Estimates from a network trained on simulations (not first-principles results):

TiPt₃Sb₅ (space group P6₃/mmc, hexagonal) by ML-r²SCAN → ρ(300 K) 54 μΩ·cm
Mg₂PtGe (space group P2₁/m, monoclinic) by ML-GGA-PBEsol → ρ(300 K) 20 μΩ·cm
Hf₂SnC (space group P6₃/mmc, hexagonal) by ML-PBEsol with spin–orbit coupling → ρ(300 K) 15 μΩ·cm
Y₄SeAs₅ (space group I4/m, tetragonal) by ML-r²SCAN → ρ(300 K) 34 μΩ·cm
KNiU₂S₄ (space group Cmcm, orthorhombic) by ML-r²SCAN → ρ(300 K) 125 μΩ·cm
LaIrAs (space group I4₁md, tetragonal) by ML-PBEsol with spin–orbit coupling → ρ(300 K) 121 μΩ·cm
Mg₃V₇C₈ (space group P4̄3m, cubic) by ML-r²SCAN → ρ(300 K) 84 μΩ·cm
V7Co6 (space group R-3m) by ML-GGA-PBEsol → ρ(300 K) 96 μΩ·cm
ScSb (space group Fd3̄m, cubic) by ML-GGA-PBEsol → ρ(300 K) 18 μΩ·cm
Ti₅Al₃ (space group P6₃/mcm, hexagonal) by ML-r²SCAN → ρ(300 K) 123 μΩ·cm
TaIr₃ (space group P6₃/mmc, hexagonal) by ML-PBEsol with spin–orbit coupling → ρ(300 K) 14 μΩ·cm
Si₃Bi (space group Pm3̄n, cubic) by ML-PBEsol with spin–orbit coupling → ρ(300 K) 23 μΩ·cm
Ag₄Al (space group Fd3̄m, cubic) by ML-r²SCAN → ρ(300 K) 6 μΩ·cm
Zn₂GaAl₂ (space group C2/m, monoclinic) by ML-r²SCAN → ρ(300 K) 6 μΩ·cm
Mg3ZnAl (space group C2/m) by ML-PBEsol with spin–orbit coupling → ρ(300 K) 11 μΩ·cm
La₂Zr₁₅InTe₄ (space group Cmcm, orthorhombic) by ML-PBEsol with spin–orbit coupling → ρ(300 K) 103 μΩ·cm
Ag₃MoSe₄ (space group P4̄3m, cubic) by ML-GGA-PBEsol → ρ(300 K) 117 μΩ·cm
V3FeB5 (space group Cmcm) by ML-r²SCAN → ρ(300 K) 23 μΩ·cm
LaNi₂ (space group P6₃/mmc, hexagonal) by ML-PBEsol with spin–orbit coupling → ρ(300 K) 57 μΩ·cm
Mg₃ScInGeOs (space group I4/mmm, tetragonal) by ML-GGA-PBEsol → ρ(300 K) 27 μΩ·cm
Au4Ge3 (space group I41/amd) by ML-r²SCAN → ρ(300 K) 39 μΩ·cm
TiZn5In2Au2 (space group Pm-3m) by ML-r²SCAN → ρ(300 K) 32 μΩ·cm
Al₃V₄GeC₂ (space group Cmmm, orthorhombic) by ML-r²SCAN → ρ(300 K) 39 μΩ·cm
Sc₅CSb₃ (space group Cmmm, orthorhombic) by ML-PBEsol with spin–orbit coupling → ρ(300 K) 84 μΩ·cm
Sr₂La₆Ta₅Ti₁₅N₄ (space group Pm, monoclinic) by ML-r²SCAN → ρ(300 K) 147 μΩ·cm
Pr₅Rh₁₄B₁₀ (space group Fmmm, orthorhombic) by ML-GGA-PBEsol → ρ(300 K) 48 μΩ·cm
PtCu₅Zn₄ (space group Pm3̄n, cubic) by ML-PBEsol with spin–orbit coupling → ρ(300 K) 8 μΩ·cm
Ni₄IrSi₃ (space group Pmn2₁, orthorhombic) by ML-r²SCAN → ρ(300 K) 39 μΩ·cm
skutterudite-type FeAs₃ by ML-GGA-PBEsol → ρ(300 K) 95 μΩ·cm
Mn₃Ge (space group Pm3̄n, cubic) by ML-r²SCAN → ρ(300 K) 76 μΩ·cm
V₂Ru₂Si (space group I4/mmm, tetragonal) by ML-r²SCAN → ρ(300 K) 26 μΩ·cm
Pt₅Si₃ (space group I4/mcm, tetragonal) by ML-r²SCAN → ρ(300 K) 45 μΩ·cm